Estimates for ideal, clean interfaces

ML-predicted r2SCAN+rVV10 run on Fm-3m ErAs(100) on Fdd2 Sr3P4(110) (remark: this method failed a lab check: work of separation) finished: work of separation = 0.86 J/m²